{"compound": "Au8Ba3Ge3Rh4Sr2Zr", "space_group": "I4/mmm", "method": "ML-r2SCAN meta-GGA", "K [GPa]": 69}
{"compound": "Be2Cd3Se5", "space_group": "I-4m2", "method": "ML-r2SCAN+rVV10", "K [GPa]": 61}
{"compound": "AgLiSe4", "space_group": "P2/m", "method": "ML-r2SCAN meta-GGA", "K [GPa]": 27}
{"compound": "AsCa2GaO6", "space_group": "P21/c", "method": "ML-r2SCAN+U", "K [GPa]": 186}
{"compound": "B6Er5Nb2", "space_group": "R3m", "method": "ML-r2SCAN meta-GGA", "K [GPa]": 100}
{"compound": "Be3Si2As4", "space_group": "C2/c", "method": "ML-r2SCAN meta-GGA", "K [GPa]": 73}
{"compound": "Ga21Mg8Sn3Zr16", "space_group": "P4/m", "method": "ML-r2SCAN meta-GGA", "K [GPa]": 98}
{"compound": "CeInSi2", "space_group": "Cmcm", "method": "ML-r2SCAN meta-GGA", "K [GPa]": 70}
{"compound": "Ac2CO5", "space_group": "Cmcm", "method": "ML-r2SCAN meta-GGA", "K [GPa]": 103}
{"compound": "ZrRhIrSn", "space_group": "I-4m2", "method": "ML-r2SCAN meta-GGA", "K [GPa]": 203}
{"compound": "N2SnSr", "space_group": "Cmce", "method": "ML-r2SCAN meta-GGA", "K [GPa]": 90}
{"compound": "CaV4O8", "space_group": "P-1", "method": "ML-r2SCAN+U", "K [GPa]": 84}
{"compound": "MoNbW", "space_group": "Imma", "method": "ML-r2SCAN meta-GGA", "K [GPa]": 254}
{"compound": "NiSi3Ti2", "space_group": "Cm", "method": "ML-r2SCAN meta-GGA", "K [GPa]": 159}
{"compound": "HgIn3Sm3Sn4Zn3", "space_group": "P-3m1", "method": "ML-r2SCAN meta-GGA", "K [GPa]": 59}
{"compound": "Ca6Co2Y", "space_group": "C2/m", "method": "ML-r2SCAN meta-GGA", "K [GPa]": 23}